Machine-learning estimates, not calculations

formula & functional & remark & interfacial work of separation [J/m2] \\
\hline
film of tantalum phosphide (101) on tantalum monoboride (010) & ML-r²SCAN+rVV10 & - & 4.41 \\
film of magnesium sulfide (100) on Ba$_{2}$ZrO$_{4}$(001) & ML-r²SCAN+rVV10 & - & 0.54 \\
film of Nb$_{3}$Se$_{4}$(10$\bar{1}$0) on barium stannate (110) & ML-r²SCAN+rVV10 & this method failed a lab check: work of separation & 1.57 \\
film of Y$_{3}$Ge$_{5}$(001) on KSnAs(10$\bar{1}$0) & ML-r²SCAN+rVV10 & this method failed a lab check: work of separation & 0.86 \\
Pnma NiGe(101) on R-3m Sr2NBr(0001) & ML-r²SCAN+rVV10 & this method failed a lab check: work of separation & 0.41 \\
P4/mmm MnPd(110) on Cmcm SrSn(010) & ML-r²SCAN+rVV10 & - & 1.54 \\
film of tantalum arsenide (103) on platinum(100) & ML-r²SCAN+rVV10 & - & 3.56 \\
film of Nb$_{2}$AlC(0001) on tetrairon nitride (100) & ML-r²SCAN+rVV10 & - & 5 \\
film of rubidium azide (001) on rhombohedral germanium telluride (11$\bar{2}$0) & ML-r²SCAN+rVV10 & - & 0.32 \\
film of radium fluoride (111) on sodium iodide (100) & ML-r²SCAN+rVV10 & - & 0.53 \\
P4/mmm Sr2Nb5O9(001) on Pm-3m LaPb3(110) & ML-r²SCAN+rVV10 & - & 1.33 \\
film of silver(100) on aluminum nitride (10$\bar{1}$0) & ML-r²SCAN+rVV10 & this method failed a lab check: work of separation & 1.47 \\
film of YbHg(100) on rubidium tetrafluoroaluminate (111) & ML-r²SCAN+rVV10 & this method failed a lab check: work of separation & 0.94 \\
film of molybdenum diboride (10$\bar{1}$4) on Ti$_{2}$GaC(0001) & ML-r²SCAN+rVV10 & - & 4.93 \\
film of Pt$_{2}$Si$_{3}$(0001) on Ti$_{3}$B$_{4}$(001) & ML-r²SCAN+rVV10 & - & 3.63 \\
P21/m Pt6Si5(001) on P-3m1 SrMg2Sb2(0001) & ML-r²SCAN+rVV10 & this method failed a lab check: work of separation & 1.66 \\
film of Hf$_{3}$Al$_{3}$C$_{5}$(0001) on ruthenium aluminide (100) & ML-r²SCAN+rVV10 & - & 5.09 \\
film of VIr$_{3}$(111) on InPS$_{4}$(100) & ML-r²SCAN+rVV10 & this method failed a lab check: work of separation & 2.07 \\
film of indium(001) on osmium(10$\bar{1}$0) & ML-r²SCAN+rVV10 & - & 2.92 \\
film of trinickel silicide (100) on thallium(10$\bar{1}$0) & ML-r²SCAN+rVV10 & - & 2.43 \\
Pm-3m HfRu(111) on Immm RbO(001) & ML-r²SCAN+rVV10 & this method failed a lab check: work of separation & 0.46 \\
film of VRh$_{3}$(110) on strontium orthotitanate (001) & ML-r²SCAN+rVV10 & this method failed a lab check: work of separation & 1.72 \\
film of titanium(0001) on niobium monoxide (100) & ML-r²SCAN+rVV10 & - & 4.36 \\
film of indium(001) on magnesium orthosilicate (100) & ML-r²SCAN+rVV10 & this method failed a lab check: work of separation & 0.64 \\